Estimates for ideal, clean interfaces

When CuAu(101) on WSi2(110) (molybdenum disilicide structure) is calculated with estimated r2SCAN+rVV10 (remark: this method has passed no lab check, and failed one on pairs that react), the W_sep is 2.92 J m-2. When I41/amd MoB(001) on a Pm-3n Cr3Si(100) substrate is calculated with estimated r2SCAN+rVV10, the W_sep is 5.41 J m-2. When P-3m1 SrZn2P2(0001) on a F-43m BeSe(111)A substrate is calculated with estimated r2SCAN+rVV10, the W_sep is 0.74 J m-2. We ran estimated r2SCAN+rVV10 on Pm-3m CuAu3(110) on F-43m ZnSe(110) (remark: this method failed a lab check: work of separation) and found that its W_sep is 1.14 J m-2. We ran estimated r2SCAN+rVV10 on Fm-3m Al(111) on an I4/mmm RbAgO(101) substrate (remark: this method failed a lab check: work of separation) and found that its W_sep is 0.39 J m-2. We ran estimated r2SCAN+rVV10 on polar orthorhombic hafnia-type ZrO2(100) covered by Cr(110) (remark: this method failed a lab check: a work of adhesion's change between two substrates) and found that its W_sep is 2.23 J m-2. We ran estimated r2SCAN+rVV10 on Pm-3m YbHg(100) on P63/m Nb3Se4(10-10) and found that its W_sep is 1.73 J m-2. We ran estimated r2SCAN+rVV10 on R-3m Ca2PI(0001) on P-3m1 BaMg2Sb2(0001) and found that its W_sep is 0.2 J m-2.